Estimates for ideal, clean interfaces

ML-predicted r2SCAN+rVV10 run on YB6(111) (Pm-3m)/NdSe(100) (Fm-3m) stack finished: work of separation per unit area = 1.34 J m-2
ML-predicted r2SCAN+rVV10 run on Nb6C5(11-1) (C2/m)/LiO(0001) (P63/mmc) stack (remark: this method failed a lab check: work of separation) finished: work of separation per unit area = 6.32 J m-2
ML-predicted r2SCAN+rVV10 run on P21/c MoO2(010) on Cmcm CaAg(010) finished: work of separation per unit area = 2.07 J m-2
ML-predicted r2SCAN+rVV10 run on Hf(10-10) (P63/mmc)/SnTe(110) (Fm-3m) stack (remark: this method failed a lab check: work of separation) finished: work of separation per unit area = 2.17 J m-2
ML-predicted r2SCAN+rVV10 run on HfSi(210) (Pnma)/CrB(111) (Cmcm) stack finished: work of separation per unit area = 3.34 J m-2
ML-predicted r2SCAN+rVV10 run on Ni3Si(100) (Pm-3m)/NbGa3(001) (I4/mmm) stack finished: work of separation per unit area = 4.36 J m-2
ML-predicted r2SCAN+rVV10 run on Pm-3m TmIn3(100) on Fddd TiGe2(111) finished: work of separation per unit area = 1.88 J m-2
ML-predicted r2SCAN+rVV10 run on Nb(100) (Im-3m)/CdBr2(0001) (P63mc) [4H polytype] stack (remark: this method failed a lab check: work of separation) finished: work of separation per unit area = 1.19 J m-2
ML-predicted r2SCAN+rVV10 run on ZrIr3(100) (Pm-3m)/Ni3Sn4(100) (C2/m) stack finished: work of separation per unit area = 3.98 J m-2
ML-predicted r2SCAN+rVV10 run on Au(111)/CaMoO4(001) interface (remark: this method failed a lab check: a work of adhesion's change between two substrates) finished: interface separation energy = 0.44 J m-2
ML-predicted r2SCAN+rVV10 run on Be(0001)/NbC(001) interface (remark: this method has passed no lab check, and failed one on pairs that react) finished: interface separation energy = 2.14 J m-2
ML-predicted r2SCAN+rVV10 run on Au(111) (Fm-3m)/ZrTe(10-11) (P-6m2) stack finished: work of separation per unit area = 2.37 J m-2
ML-predicted r2SCAN+rVV10 run on RhTe(10-10) (P63/mmc)/Au(111) (Fm-3m) stack finished: work of separation per unit area = 1.1 J m-2
ML-predicted r2SCAN+rVV10 run on Cmcm Fe3Al2Si4(010) on Fm-3m Pb(100) finished: work of separation per unit area = 1.69 J m-2
ML-predicted r2SCAN+rVV10 run on Ni3S2(10-11) (R32)/Ta2B(001) (I4/mcm) stack finished: work of separation per unit area = 3.87 J m-2
ML-predicted r2SCAN+rVV10 run on LiAlSi(110) (F-43m)/BaAgSb(10-10) (P63/mmc) stack finished: work of separation per unit area = 0.73 J m-2
ML-predicted r2SCAN+rVV10 run on Pnma BaI2(100) on I4/mmm Ca4Bi2O(001) finished: work of separation per unit area = 0.36 J m-2
ML-predicted r2SCAN+rVV10 run on TaIr3(100) (Pm-3m)/AuSn(0001) (P63/mmc) stack finished: work of separation per unit area = 3.61 J m-2
ML-predicted r2SCAN+rVV10 run on Nb3B2(111) (P4/mbm)/Co2Si(101) (Pnma) stack finished: work of separation per unit area = 5.05 J m-2
ML-predicted r2SCAN+rVV10 run on Ba4Ta2O9(0001) (P63/m)/RuP2(010) (Pnnm) stack finished: work of separation per unit area = 0.5 J m-2
ML-predicted r2SCAN+rVV10 run on TiAl(101) on SiO2(110) (rutile structure) (remark: this method failed a lab check: a work of adhesion's change between two substrates) finished: interface separation energy = 1.39 J m-2
ML-predicted r2SCAN+rVV10 run on R-3m RbHoSe2(10-14) on R-3m RbDyO2(10-14) finished: work of separation per unit area = 0.66 J m-2
ML-predicted r2SCAN+rVV10 run on ZnSe(110) (F-43m)/NbFeSb(110) (F-43m) stack finished: work of separation per unit area = 1.95 J m-2
ML-predicted r2SCAN+rVV10 run on Cu2CdSiS4(010) (Pmn21)/Bi2O2Se(101) (I4/mmm) stack finished: work of separation per unit area = 0.41 J m-2